Machine-learning estimates, not calculations

According to surrogate r2SCAN+rVV10, Ti2N(110) [P42/mnm] on NiS(10-11) [R3m] has a work of separation of 4.56 J/m².

At the surrogate r2SCAN+rVV10 level, LaGa2(0001) [P6/mmm] on ZrS(001) [P4/nmm] shows a work of separation of 1.55 J/m².

According to surrogate r2SCAN+rVV10, SrTa2O6(001) [Pnma] on YScO3(100) [Pnma] has a work of separation of 1.73 J/m².

According to surrogate r2SCAN+rVV10, K(110) on Ga2O3(100) (β-gallia structure) (remark: this method failed a lab check: a work of adhesion's change between two substrates) has a work of separation of 0.77 J/m².

At the surrogate r2SCAN+rVV10 level, LaNi2(110) [Fd-3m] on NbN(100) [Fm-3m] shows a work of separation of 2.3 J/m².

According to surrogate r2SCAN+rVV10, Pnma NiSi(001) on P6222 TaGe2(10-10) has a work of separation of 3.37 J/m².

According to surrogate r2SCAN+rVV10, TaN(10-11) [P-6m2] on In(001) [I4/mmm] has a work of separation of 2.77 J/m².

According to surrogate r2SCAN+rVV10, FeNi(100) [P4/mmm] on Mo5Si3(100) [I4/mcm] has a work of separation of 4.8 J/m².

At the surrogate r2SCAN+rVV10 level, YB2(10-10) [P6/mmm] on SiTe2(10-10) [P-3m1] shows a work of separation of 2.79 J/m².

According to surrogate r2SCAN+rVV10, SmRh(111) [Pm-3m] on MoO2(101) [P42/mnm] has a work of separation of 3.41 J/m².

According to surrogate r2SCAN+rVV10, Co(10-11) [P63/mmc] on PdHg(101) [P4/mmm] has a work of separation of 2.71 J/m².

According to surrogate r2SCAN+rVV10, ZrW2(100) [Fd-3m] on SiSe2(010) [Ibam] (remark: this method failed a lab check: work of separation) has a work of separation of 2.55 J/m².

At the surrogate r2SCAN+rVV10 level, TaB(010) [Cmcm] on NdSe(100) [Fm-3m] shows a work of separation of 2.42 J/m².

At the surrogate r2SCAN+rVV10 level, HoRh(111) [Pm-3m] on PtTe2(0001) [P-3m1] shows a work of separation of 2.03 J/m².

According to surrogate r2SCAN+rVV10, Pm-3m TbZn(100) on P21/m HfSe3(001) (remark: this method failed a lab check: work of separation) has a work of separation of 2.76 J/m².

At the surrogate r2SCAN+rVV10 level, SrNb4O6(001) [P4/mmm] on TiSb2(110) [I4/mcm] shows a work of separation of 1.28 J/m².

According to surrogate r2SCAN+rVV10, Fm-3m Fe3Si(100) on P6/mmm TiB2(10-12) has a work of separation of 5.27 J/m².

At the surrogate r2SCAN+rVV10 level, Sr2NBr(10-14) [R-3m] on PbTiO3(100) [P4mm] shows a work of separation of 2.69 J/m².

According to surrogate r2SCAN+rVV10, TiGa3(101) [I4/mmm] on Mo3Te4(01-12) [R-3] has a work of separation of 1.44 J/m².

At the surrogate r2SCAN+rVV10 level, Fm-3m HfC(100) on Fm-3m ScSe(100) shows a work of separation of 0.98 J/m².

According to surrogate r2SCAN+rVV10, Mg3Sb2(10-11) [P-3m1] on LaOF(101) [P4/nmm] has a work of separation of 0.77 J/m².

At the surrogate r2SCAN+rVV10 level, Bi(01-12) [R-3m] on Co2Si(001) [Pnma] shows a work of separation of 1.99 J/m².

At the surrogate r2SCAN+rVV10 level, ZrRh3(111) [Pm-3m] on Na3P(0001) [P63/mmc] (remark: this method failed a lab check: work of separation) shows a work of separation of 1.49 J/m².

At the surrogate r2SCAN+rVV10 level, the interface between Ni(001) and Ti-terminated Ti2GaC(0001) (remark: this method has passed no lab check, and failed one on pairs that react) shows a work of separation of 5.42 J/m².

According to surrogate r2SCAN+rVV10, Pm-3m ZrIr3(111) on Pnma SrCaSi(001) (remark: this method failed a lab check: work of separation) has a work of separation of 2.61 J/m².

At the surrogate r2SCAN+rVV10 level, YP(100) [Fm-3m] on CuAl(001) [C2/m] shows a work of separation of 1.78 J/m².

According to surrogate r2SCAN+rVV10, Pm-3n Mo3Ga(100) on P63mc CdBr2(0001) [4H polytype] (remark: this method failed a lab check: work of separation) has a work of separation of 0.63 J/m².

At the surrogate r2SCAN+rVV10 level, TiAl(101) [P4/mmm] on Ta2Se(001) [P4/nmm] shows a work of separation of 1.19 J/m².

At the surrogate r2SCAN+rVV10 level, Y3Ge4(001) [Cmcm] on Ag(110) [Fm-3m] shows a work of separation of 1.61 J/m².

According to surrogate r2SCAN+rVV10, ZrSi2(021) [Cmcm] on Pb2ZrTiO6(100) [I4mm] [perovskite (110)] (remark: this method failed a lab check: work of separation) has a work of separation of 1.7 J/m².

According to surrogate r2SCAN+rVV10, the interface between Sb(0001) and CdF2(110) (remark: this method failed a lab check: a work of adhesion's change between two substrates) has a work of separation of 0.54 J/m².

According to surrogate r2SCAN+rVV10, BP(111)B [F-43m] on GaS(0001) [P63/mmc] has a work of separation of 0.24 J/m².